Calculated results with some random noise added

hafnon (HfSiO<sub>4</sub>), fluorine–hydrogen complex (F<sub>O</sub>–H<sub>i</sub>)
functional: approximate DFT-HSE06
charge-state transition level (2+/0) referenced to the VBM: 4.12 eV

m-HfO<sub>2</sub>, nitrogen–nitrogen complex (N<sub>i</sub>–N<sub>i</sub>)
functional: approximate DFT-HSE06
charge-state transition level (-/2-) referenced to the VBM: 3.78 eV

Si<sub>3</sub>N<sub>4</sub> in #176, Br<sub>i</sub> migration, β-phase, q = -1
functional: approximate DFT-HSE06
energy barrier for migration along [0 0 1]: 0.05 eV

baddeleyite (ZrO<sub>2</sub>), chlorine–niobium complex (Cl<sub>O</sub>–Nb<sub>Zr</sub>)
functional: approximate DFT-HSE06
acceptor ionization energy (0/-): 4.97 eV

beta-Ga<sub>2</sub>O<sub>3</sub>, vacancy–vacancy complex (V<sub>Ga</sub>–V<sub>O</sub>)
functional: approximate DFT-HSE06
remark: v_Ga–v_O can rearrange into a lower defect; the host may rearrange around v_Ga(-2); v_Ga can rearrange into a lower defect
E<sub>bind</sub> (isolated defects minus complex) for E<sub>F</sub> = E<sub>v</sub> + E<sub>g</sub>/2: 3.48 eV

ordered Hf<sub>0.5</sub>Zr<sub>0.5</sub>O<sub>2</sub> in #7, nitrogen–tantalum complex (N<sub>O</sub>–Ta<sub>Hf</sub>), ordered arrangement of the alloy atoms
functional: approximate DFT-HSE06
remark: some electrons of N_O–Ta_Hf(-4) may be the host's own; some electrons of N_O–Ta_Hf(-5) may be the host's own; N_O–Ta_Hf(-5) may not be converged
charge-state transition level (4-/5-) referenced to the VBM: 5.76 eV

zinc-blende GaAs in F-43m, Cu on Ga's site next to Si on As's site
functional: approximate DFT-HSE06
remark: Cu_Ga–Si_As can rearrange into a lower defect
E<sub>bind</sub> (isolated defects minus complex) for E<sub>F</sub> = E<sub>v</sub> + E<sub>g</sub>/2: -0.33 eV

quartz (SiO<sub>2</sub>) in #154, gallium–tin complex (Ga<sub>Si</sub>–Sn<sub>Si</sub>)
functional: approximate DFT-HSE06
remark: the host may rearrange around Ga_Si–Sn_Si(+1)
donor ionization energy (+/0): 7.38 eV

Si, antimony–hydrogen complex (Sb<sub>Si</sub>–H<sub>i</sub>)
functional: approximate DFT-HSE06
E<sub>bind</sub> (isolated defects minus complex) for neutral pair from neutral constituents: 1.54 eV

2H-MoS2 in P63/mmc, N on S's site next to Se on S's site
functional: approximate DFT-HSE06
remark: N_S–Se_S(-1) has its parts in two layers
E<sub>bind</sub> (isolated defects minus complex) for N<sub>S</sub><sup>-</sup> + Se<sub>S</sub><sup>0</sup> → (N<sub>S</sub>–Se<sub>S</sub>)<sup>-</sup>: 0.23 eV

theta-Al2O3 in C2/m, Si on Al's site next to a vacancy of Al
functional: approximate DFT-HSE06
remark: the host may rearrange around Si_Al–v_Al(+1)
E<sub>bind</sub> (isolated defects minus complex) for Si<sub>Al</sub><sup>+</sup> + V<sub>Al</sub><sup>0</sup> → (Si<sub>Al</sub>–V<sub>Al</sub>)<sup>+</sup>: -0.33 eV

WS<sub>2</sub> in #194, Fe<sub>i</sub> migration, bulk 2H, q = +1, unpaired electrons: 3
functional: approximate DFT-r2SCAN
migration barrier within the (0 0 1) plane: 0.89 eV

c-In<sub>2</sub>O<sub>3</sub>, fluorine–nitrogen complex (F<sub>O</sub>–N<sub>O</sub>)
functional: approximate DFT-HSE06
charge-state transition level (2+/+) referenced to the VBM: 1.03 eV

TiO<sub>2</sub> in #136, vacancy-mediated scandium diffusion on the titanium sublattice, rutile, q = -5
functional: approximate DFT-HSE06
remark: The guest and the vacancy have formal charges of one sign, so they may repel, and be kept together only by the definition
energy barrier for three-dimensional migration: 1.7 eV

SiC in #216, vacancy-mediated tin diffusion on the silicon sublattice, 3C, q = +1, unpaired electrons: 1
functional: approximate DFT-r2SCAN
energy barrier for three-dimensional migration: 7.24 eV

SrTiO3 in I4/mcm, F migration by the interstitial mechanism, tetragonal, charge +1
functional: approximate DFT-HSE06
remark: r2SCAN's barrier changed by +0.56 eV from the smaller supercell to the larger, so it may not be converged in the cell's size; At the highest saddle the closed shell isn't the lowest electronic state
energy barrier for three-dimensional migration: 2.72 eV

wurtzite GaN in P63mc, S on N's site next to interstitial F
functional: approximate DFT-HSE06
remark: F_i can rearrange into a lower defect
E<sub>bind</sub> (isolated defects minus complex) for neutral pair from neutral constituents: 3.06 eV

InGaZnO4 in P2/m, Li on Zn's site next to Sn on Ga's site, an ordered alloy
functional: approximate DFT-HSE06
E<sub>bind</sub> (isolated defects minus complex) for neutral pair from neutral constituents: 3.03 eV

h-BN in #194, aluminum–vacancy complex (Al<sub>B</sub>–V<sub>B</sub>)
functional: approximate DFT-HSE06
remark: Al_B–v_B(0) has rearranged away from the named sites; v_B can rearrange into a lower defect
E<sub>bind</sub> (isolated defects minus complex) for Al<sub>B</sub><sup>0</sup> + V<sub>B</sub><sup>0</sup> → (Al<sub>B</sub>–V<sub>B</sub>)<sup>0</sup>: 2.91 eV

MgO, scandium–vacancy complex (Sc<sub>Mg</sub>–V<sub>O</sub>)
functional: approximate DFT-HSE06
E<sub>bind</sub> (isolated defects minus complex) for Sc<sub>Mg</sub><sup>+</sup> + V<sub>O</sub><sup>+</sup> → (Sc<sub>Mg</sub>–V<sub>O</sub>)<sup>2+</sup>: -0.47 eV

ZnSe, indium–hydrogen complex (In<sub>Zn</sub>–H<sub>i</sub>)
functional: approximate DFT-HSE06
E<sub>bind</sub> (isolated defects minus complex) for neutral pair from neutral constituents: 2.18 eV